# Output of a DFT surrogate for known or invented materials (not first-principles results)

| crystal | symmetry | system | functional | remark | result |
|---|---|---|---|---|---|
| lithium gallate (100)/cobalt(0001) interface | - | - | ML-r2SCAN+rVV10 | this method failed a lab check | work of separation 1.96 J/m² |
| Cd2ZnS3 (cadmium zinc sulfide) | Imm2, No. 44 | Mg_S | an ML model of the study of a defect (r2SCAN, against HSE06's band edges, with one trapped carrier's self-interaction removed) | further charges may be stable | defect's formation energy in mid-gap, under the growth that favours it 1.93 eV |
| MgSc2S4 | Fd-3m | F on S's site, in the growth that favours it most | ML-r2SCAN with HSE06 band edges | further charges may be stable | formation energy with Fermi level in mid gap 0.23 eV |
| intermetallic LaAu3Zn5 | Pnma, No. 62 | (110)-oriented surface | an ML model of the study of adsorption in HSE06 (starting from r2SCAN's structures) | - | adsorption energy of H by HSE06 -0.24 eV |
| Sr3Zr4Ge(AsO4)8 | Cm, No. 8 | (100)-oriented surface | ML-DFT-r2SCAN | - | surface energy 0.58 J/m2 |
| magnesium aluminate (001)/AgMg(110) interface | - | - | ML-r2SCAN+rVV10 with HSE06 band edges | - | electron barrier 2.50 eV |
| Ca3As | I-4 | (110) surface | ML-RPBE | - | adsorption energy of H by RPBE -0.73 eV |
| AgSbS16F6 | C2/c, No. 15 | (11-1)-oriented surface | ML-DFT-r2SCAN | - | ionization energy 6.24 eV |
| amorphous SiO2/HfO2 with an oxide layer of 75% Eu and 25% Sm | - | - | ML-DFT-r2SCAN | a learned potential made the glass; this method failed a lab check; the HfO2 is largely crystalline | threshold shift -0.427 V |
| NbC on ZnO(10-10) | - | - | ML-r2SCAN with HSE06 band edges | this method failed a lab check | electron barrier -0.10 eV |
| Ti | P63/mmc | dilute P solute | ML-DFT-r2SCAN | - | heat of solution from its element -1.82 eV |
| stack with a mixed oxide of carbon (50%) and tungsten (50%) between amorphous SiO2 and amorphous HfO2 | - | - | ML-DFT-r2SCAN | a learned potential made the glass; this method failed a lab check; the HfO2 is largely crystalline | threshold shift -0.342 V |